# ML estimates (not simulated directly)

At the ML-HSE06 hybrid DFT level, PbGeS2 (Pmc21) shows a predicted bandgap of 1.41 eV. At the ML-HSE06 hybrid DFT level, Eu7TlZn7Cl31 (I41/a) shows a predicted bandgap of 2.46 eV. According to ML-HSE06 hybrid DFT, ErAgGe (P-62m) (remark: 4f levels left out) has a predicted bandgap of 0.00 eV. According to ML-HSE06 hybrid DFT, thallium trichloride (P23) has a predicted bandgap of 2.55 eV. At the ML-HSE06 hybrid DFT level, Lu4ZrGe3O14 (R-3m) shows a predicted bandgap of 5.35 eV. According to ML-HSE06 hybrid DFT, BiAsO3 (Pnn2) has a predicted bandgap of 3.79 eV. At the ML-HSE06 hybrid DFT level, Fr3Ca2ZnH2F7 (C2/m) shows a predicted bandgap of 5.70 eV. At the ML-G0W0 with spin-orbit coupling level, Zn2OS (I-42d) shows a predicted bandgap of 2.82 eV. According to ML-HSE06 hybrid DFT, CoSb2PIr6 (P-6m2) has a predicted bandgap of 0.00 eV. According to ML-HSE06 hybrid DFT, dirubidium selenide (Pnma) has a predicted bandgap of 2.69 eV. At the ML-HSEsol level, BeHfN2 (P3m1) shows a predicted bandgap of 3.27 eV. At the ML-HSE06 hybrid DFT level, ordered CsSr0.5Ca0.5ICl2 (Fm-3m) shows a predicted bandgap of 5.53 eV.